Sc2ZrGe9 in R-3m was studied in ML-r2SCAN, where its universal anisotropy factor AU equals 0.8. tetragonal ordered MgSn0.5Si0.5P2 in I-4 was studied in ML-r2SCAN, where its strongest infrared line wavenumber equals 443 cm^-1. Within ML-r2SCAN, tetragonal Ag2IrPd in P4/mmm is found to have a spin polarisation of the current of 13 %. The (111) surface of RbSnTe3 in P-1 (from the bulk band edges) was studied in ML-HSE06, where its EA equals 3.9 eV. Within ML-r²SCAN+rVV10, monoclinic Ni2S3V in P21/m is found to have an energy of the lowest-lying plasmon of 20 eV. Within ML-r2SCAN, hexagonal GaHfMg2 in P63/mmc is found to have an elastic modulus (E) of 115 GPa. Mg2Zr3TaN6 in C2/m was studied in ML-r2SCAN, where its reflectance at 550 nm equals 38 %. Within ML-r2SCAN, Ag2SnF6 in P42/mnm (at 300 K) is found to have a median phonon lifetime (heat-carrying modes) of 1.5 ps. Ca2BiTaO6 in R3 was studied in ML-r2SCAN, where its total IR intensity equals 12635 km/mol. Within ML-r2SCAN, cubic Cl2Ga14Li10O25 in F23 is found to have a vibrational free energy at 50 K of 71 meV/atom. Within ML-r2SCAN, SrSiP2 in I-42d is found to have a birefringence Δn of 0.23. Within ML-r2SCAN, orthorhombic NNiOSc in Cmcm is found to have a single-crystal elastic constant C44 of 88 GPa. hexagonal Al6Fe26Re3ZnZr2 in P-6m2 was studied in ML-r2SCAN, where its single-crystal elastic constant C11 equals 266 GPa. tetragonal GaIrZn2 in P4/mmm was studied in ML-r2SCAN, where its single-crystal elastic constant C11 equals 231 GPa. CaSnSiO4(OH) in P212121 was studied in ML-r²SCAN+U and HSE06, where its highest electromechanical coupling constant K² (thickness mode) equals 0.0 %. Within ML-r2SCAN, orthorhombic La4MgSi3 in Pmmm is found to have a reflectance at 633 nm of 51 %.